Estimated by a model fitted to DFT

estimated HSE06 gives Br(Si)–Kᵢ in diamond cubic silicon a binding energy (positive = bound) for (Br(Si)-Kᵢ)[0] formed from Br(Si)[0] + Kᵢ[+1] + e⁻ of 0.86 eV. estimated HSE06 predicts that Ga(Al)–S(O) in alpha-aluminum oxide (space group R3̄c) has a binding energy (positive = bound) for (Ga(Al)-S(O))[-2] formed from Ga(Al)[-2] + S(O)[0] of 0.79 eV. ML-HSE06 predicts that As(Si)–B(Si) in 3C-silicon carbide (space group F4̄3m) has a binding energy (positive = bound) for (As(Si)-B(Si))[0] formed from As(Si)[+1] + B(Si)[-1] of 0.53 eV. estimated HSE06 predicts that W on In's site next to W on In's site in zinc-blende InP (space group F-43m) has a binding energy (positive = bound) for (W(In)-W(In))[+3] formed from W(In)[+1] + W(In)[+2] of -0.13 eV. estimated HSE06 gives C(Ga)–Hᵢ in CuAu-I ordered GaInAs₂ (space group P4̄m2) (an ordered alloy) a binding energy (positive = bound) for E_F at the VBM of 0.55 eV. estimated HSE06 gives In(Zr)–Liᵢ in monoclinic zirconium dioxide (space group P2₁/c) a binding energy (positive = bound) for (In(Zr)-Liᵢ)[+1] formed from In(Zr)[0] + Liᵢ[+1] of 0.26 eV. ML-estimated HSE06 predicts that As(Si)–Cuᵢ in low quartz (silica) has a binding energy (positive = bound) for E_F at the CBM of 0.26 eV. ML-estimated HSE06 predicts that As(Zr)–Li(Hf) in HZO (HfZrO₄) (space group Pc) (an ordered alloy) has a binding energy (positive = bound) for (As(Zr)-Li(Hf))[-4] formed from As(Zr)[-1] + Li(Hf)[-3] of 0.02 eV. ML-estimated HSE06 predicts that La on Ti's site next to interstitial Ni in tetragonal SrTiO3 (space group I4/mcm) has a binding energy (positive = bound) for Fermi level at the host's own trapped hole's level of 0.07 eV. ML-predicted HSE06 gives Ti(Ga)–Naᵢ in beta-gallium(III) oxide a binding energy (positive = bound) for (Ti(Ga)-Naᵢ)[+1] formed from Ti(Ga)[0] + Naᵢ[+1] of 0.04 eV. ML-HSE06 gives Si(Al)–W(Al) in w-aluminum nitride a binding energy (positive = bound) for E_F at midgap of -0.42 eV. estimated HSE06 gives Ca(W)–Nᵢ in 2H-tungsten disulfide (space group P6₃/mmc) a binding energy (positive = bound) for neutral pair from neutral constituents of 1.69 eV. ML-estimated HSE06 gives Lu(Hf)–N(O) in baddeleyite-type hafnia a binding energy (positive = bound) for E_F at midgap of -0.42 eV. ML-HSE06 predicts that Al(In)–Kᵢ in bixbyite indium(III) oxide (space group Ia3̄) has a binding energy (positive = bound) for E_F at the CBM of 0.27 eV. ML-predicted HSE06 predicts that Ag(Ga)–Zn(Ga) in wurtzite gallium nitride (space group P6₃mc) has a binding energy (positive = bound) for (Ag(Ga)-Zn(Ga))[-2] formed from Ag(Ga)[-1] + Zn(Ga)[-1] of -0.2 eV. estimated HSE06 gives In on Al's site next to Ni on Al's site in zinc-blende AlAs (space group F-43m) a binding energy (positive = bound) for E_F at midgap of 0.02 eV. surrogate HSE06 predicts that O(N)–Fᵢ in zinc-blende boron nitride has a binding energy (positive = bound) for E_F at the CBM of 1.28 eV. surrogate HSE06 gives Si on Cu's site next to interstitial C in Cu2O (space group Pn-3m) a binding energy (positive = bound) for (Si(Cu)-Cᵢ)[-1] formed from Si(Cu)[0] + Cᵢ[-1] of 2.04 eV. ML-estimated HSE06 gives B(Si)–Zr(Si) in beta-silicon nitride a binding energy (positive = bound) for (B(Si)-Zr(Si))[-2] formed from B(Si)[-1] + Zr(Si)[-1] of -0.11 eV. ML-estimated HSE06 predicts that Cu on Hf's site next to Sr on Hf's site in HfSiO4 (space group I41/amd) has a binding energy (positive = bound) for (Cu(Hf)-Sr(Hf))[-4] formed from Cu(Hf)[-2] + Sr(Hf)[-2] of -0.7 eV. surrogate HSE06 predicts that Si(As)–Nᵢ in zinc-blende gallium arsenide (space group F4̄3m) has a binding energy (positive = bound) for (Si(As)-Nᵢ)[-1] formed from Si(As)[-1] + Nᵢ[0] of 0.4 eV. ML-estimated HSE06 gives S(O)–V(O) in sinoite (disilicon dinitride oxide) a binding energy (positive = bound) for E_F at midgap of 0.25 eV. ML-HSE06 gives N(O)–P(O) in rutile germania a binding energy (positive = bound) for (N(O)-P(O))[+2] formed from N(O)[0] + P(O)[+2] of 2.68 eV. surrogate HSE06 predicts that La on Zn's site next to S on O's site in wurtzite ZnO (space group P63mc) has a binding energy (positive = bound) for (La(Zn)-S(O))[+1] formed from La(Zn)[+1] + S(O)[0] of -0.16 eV.